Within ML-r²SCAN+rVV10, Al9P8N (space group P1) is found to have a crystal density of 2.49 g/cc. Within ML-r2SCAN meta-GGA, Ba2SbO4 (space group Pnma) is found to have a pressure derivative of the band gap of -4 meV/GPa. Within ML-r2SCAN meta-GGA, Ge3Pd13 (space group Amm2) is found to have a minimum plasma energy ħω_p of 3.24 eV. TiZrBiAs (space group P-6m2) was studied in ML-r2SCAN meta-GGA, where its unscreened plasma energy (minimum over polarisation directions) equals 1.86 eV.